# Learned estimates of DFT results for real and hypothetical materials (not first-principles results)

According to ML-r²SCAN with HSE06 band edges, InAlP2(001) with a VAu2 overlayer (remark: this method failed a lab check) has a φBn of 1.20 eV.
At the ML-r²SCAN level, the (110) surface plane of Lu2ZnO4 (lutetium zinc oxide) (#31) shows an ionisation energy of 5.44 eV.